Calculated results with some random noise added

Calculations on the Cl_O-Si_Zr pair in m-ZrO2 with approximate HSE06 (remark: the host may rearrange around Cl_O–Si_Zr(+3)) yield a transition level above valence band (+3/+1) of 0.47 eV. Calculations on Sr on Hf's site next to interstitial H in monoclinic HfO2 with approximate HSE06 (remark: the host may rearrange around Sr_Hf–H_i(+1)) yield an energy of the +1/-1 transition above the valence band top of 0.92 eV. Calculations on fluorine substituting for oxygen in θ-Al2O3 with approximate HSE06 yield a ε(+1/-1) above the valence band maximum of 6.16 eV. With approximate HSE06, we obtain for Ge replacing a Si atom in β-Si3N4 a 0/-2 level relative to the VBM of 5.18 eV. With approximate HSE06, we obtain for a complex of Au at a Si site and an extra, interstitial Si atom in diamond cubic Si [Fd-3m] (remark: Au_Si–Si_i(+1) has rearranged away from the named sites) a transition level above valence band (+1/-1) of 0.77 eV. With approximate HSE06, we obtain for the nearest-neighbour pair of a single H interstitial and a vacancy on the Ga sublattice in crystalline InGaZnO4, with Ga and Zn ordered in rows (remark: the host may rearrange around v_Ga–H_i(+1)) a transition level above valence band (+1/-2) of 1.6 eV. With approximate HSE06, we obtain for the V_N defect as a nearest neighbour of a vacancy left by a missing B atom in bulk hexagonal BN (remark: the host may rearrange around v_B–v_N(-2)) a -1/-2 charge-state transition energy above the VBM of 4.15 eV. Calculations on a nearest-neighbor pair of a vacant N site and a F_O substitution in orthorhombic Si2N2O with approximate HSE06 (remark: F_O–v_N(0) can rearrange into a lower defect; F_O–v_N can rearrange into a lower defect) yield a transition level above valence band (0/-1) of 4.95 eV. Calculations on Al on Si's site in ZrSiO4 [I41/amd] with approximate HSE06 yield a transition level above valence band (0/-1) of 0.59 eV. With approximate HSE06, we obtain for Ge replacing an Y atom paired with an O interstitial in cubic Y2O3 [Ia-3] (remark: Ge_Y–O_i(-1) is lower with its parts further apart) a +1/-1 ionization level above the VBM of 1.99 eV. Calculations on a complex of the C vacancy and a missing C atom in diamond with approximate HSE06 yield a thermodynamic -1/-2 level above the valence band of 3.05 eV. Calculations on Ti on Hf's site in HfSiO4 [I41/amd] with approximate HSE06 yield a +1/0 level, VBM-referenced of 0.15 eV. With approximate HSE06, we obtain for Sc substituting for Mg in the first coordination shell of the Sc-on-Mg substitution in MgO [Fm-3m] a +1/0 level, VBM-referenced of 6.19 eV. With approximate HSE06, we obtain for a C atom occupying a Si site next to a vacancy on the Si site in low quartz (SiO2) (remark: C_Si–v_Si(-2) has rearranged away from the named sites; the host may rearrange around C_Si–v_Si(-2); C_Si–v_Si(-2) may not be converged; C_Si–v_Si(-3) may not be converged; C_Si–v_Si can rearrange into a lower defect) a (-2/-3) level measured from the valence band maximum of 5.96 eV. Calculations on As on Si's site next to Cl on C's site in 4H-SiC [P63mc] with approximate HSE06 yield a transition level above valence band (0/-1) of 3.06 eV. Calculations on an extra F atom between lattice sites in the first coordination shell of Ga occupying one In site in bixbyite In2O3 with approximate HSE06 (remark: Ga_In–F_i(+1) can rearrange into a lower defect; Ga_In–F_i(+1) is lower with its parts further apart; Ga_In–F_i can rearrange into a lower defect) yield a +1/0 level relative to the VBM of -0.04 eV.